Estimates for ideal, clean interfaces

cubic TiC(100)/rhombohedral Ba3Nb2O8(0001) stack / ML-estimated r2SCAN+rVV10 (remark: this method failed a lab check: work of separation) / interface separation energy 0.37 J m⁻²
cubic Si(111)/rhombohedral Ba2NF(0001) stack / ML-estimated r2SCAN+rVV10 / interface separation energy 1.51 J m⁻²
orthorhombic Pd3S(110)/cubic CoAl(110) stack / ML-estimated r2SCAN+rVV10 / interface separation energy 3.12 J m⁻²
cubic Cu(110)/cubic Cs2PbCl6(100) stack / ML-estimated r2SCAN+rVV10 (remark: this method failed a lab check: work of separation) / interface separation energy 0.4 J m⁻²
TiO2(101) (I4_1/amd)/cubic NaCl(100) stack / ML-estimated r2SCAN+rVV10 / interface separation energy 0.37 J m⁻²
cubic CoSi(100)/hexagonal WC(10-10) stack / ML-estimated r2SCAN+rVV10 / interface separation energy 4.05 J m⁻²
hexagonal Ru(0001)/cubic Mo3Ge(100) stack / ML-estimated r2SCAN+rVV10 / interface separation energy 4.59 J m⁻²
cubic ScSe(100)/monoclinic NdS2(100) stack / ML-estimated r2SCAN+rVV10 (remark: this method failed a lab check: work of separation) / interface separation energy 1.47 J m⁻²